None of the values below was calculated or measured; each is a machine-learned estimate of what the named method would yield. Some random noise has been added.

The ML-predicted r²SCAN result for the relaxed work of separation (cost per unit area of detaching the film, with the impurity on the more favourable face) of W(110)/HfO<sub>2</sub>(-111) (baddeleyite structure) with 9.2e14 S atoms per square centimetre between film and substrate (remark: not checked against measurements) is 0.09 J/m².
Within ML-predicted r²SCAN, the relaxed film-substrate work of separation for Co(0001) deposited over a sheet density of 4.3e14 Cl atoms per cm² on PtCoO<sub>2</sub>(01-12) (delafossite structure) (remark: not checked against measurements) comes to 0.1 J/m².
In this work, the work of adhesion (energy per area to part the interface into relaxed surfaces, leaving the impurity where the energy is lower) for the Rh(001)/LaPO<sub>4</sub>(010) (monazite structure) junction incorporating 3.5e14 C atoms per square centimetre (remark: this method failed a lab check: a work of adhesion's change between two substrates) at the ML-predicted r²SCAN+rVV10 level is about 0.7 J/m².
Applied to Re(0001) deposited over 11.2 atoms of Mn per square nanometre on AlN(11-20) (wurtzite structure) (remark: not checked against measurements), ML-predicted r²SCAN gives the impurity-modified work of separation as 3.1 J/m².
[ML-predicted r²SCAN] The relaxed work of adhesion for the Mo(110)/Ru-terminated RuSi(111) (caesium chloride structure) boundary decorated with a sheet density of 8.5e14 O atoms per cm² (remark: not checked against measurements) is 1.2 J/m².
The ML-predicted r²SCAN+rVV10 interfacial work of separation (both surfaces relaxed, impurity retained by the one that binds it more strongly) for Au(111) in contact with VSi<sub>2</sub>(0001) (C40 structure) across an interface containing B impurities at 1.3e15 cm⁻² (remark: this method has passed no lab check, and failed one on pairs that react) is about 2.0 J/m².
For reference, the ML-predicted r²SCAN relaxed work of separation for Ag(111) in contact with HfO<sub>2</sub>(001) (baddeleyite structure) across an interface containing 6.3 atoms of F per square nanometre (remark: not checked against measurements) is 1.3 J/m².
